Surrogate-model predictions

Cu(001) bonded to MnP-type NiSi(111) was studied in ML-estimated r2SCAN+rVV10 (remark: this method has passed no lab check, and failed one on pairs that react), where its interface separation energy equals 3.09 J/m^2.

the KN$_{3}$(112)/Pb$_{2}$OClF(010) interface was studied in ML-estimated r2SCAN+rVV10, where its work of separation per unit area equals 0.29 J/m^2.

Within ML-estimated r2SCAN+rVV10, the FePt(001)/MgCu$_{2}$(100) interface is found to have a work of separation per unit area of 3.56 J/m^2.

Fm-3m TiC(100) on P-6m2 WN(10-10) was studied in ML-estimated r2SCAN+rVV10, where its work of separation per unit area equals 0.96 J/m^2.

I4/mmm Gd2BiO2(103) on Pnma TiB(001) was studied in ML-estimated r2SCAN+rVV10, where its work of separation per unit area equals 2.8 J/m^2.

Within ML-estimated r2SCAN+rVV10, Sn(100) bonded to Mg-terminated aluminium diboride-type MgB$_{2}$(0001) (remark: this method has passed no lab check, and failed one on pairs that react) is found to have an interface separation energy of 1.61 J/m^2.

Cmcm Hf3AlN(001) on Fd-3m Co3O4(110) was studied in ML-estimated r2SCAN+rVV10 (remark: this method failed a lab check: work of separation), where its work of separation per unit area equals 5.73 J/m^2.

the CoSn(10-10)/SeO$_{2}$(100) interface was studied in ML-estimated r2SCAN+rVV10 (remark: this method failed a lab check: work of separation), where its work of separation per unit area equals 1.43 J/m^2.